Estimated by a model fitted to DFT

We ran estimated hybrid DFT (HSE06) on the Ti(B)-Cr(i) complex in hexagonal boron nitride and found that its binding energy (positive if they attract) (Ti_B(-1) + Cr_i(0) → Ti_B–Cr_i(-1)) is 1.83 eV.
We ran estimated hybrid DFT (HSE06) on Ga on O's site next to interstitial Co in cubic Sc2O3 [Ia-3] and found that its binding energy (positive if they attract) (Fermi level at mid-gap) is 0.91 eV.
When Ga on Al's site next to P on O's site in alpha-Al2O3 [R-3c] is calculated with ML-estimated hybrid DFT (HSE06), the binding energy (positive if they attract) (Ga_Al(0) + P_O(+1) → Ga_Al–P_O(+1)) is 0.35 eV.
We ran ML-hybrid DFT (HSE06) on the Li(Al)-V(Al) complex in wurtzite aluminum nitride [P63mc, #186] and found that its binding energy (positive if they attract) (Li_Al(-2) + v_Al(-3) → Li_Al–v_Al(-5)) is -2.38 eV.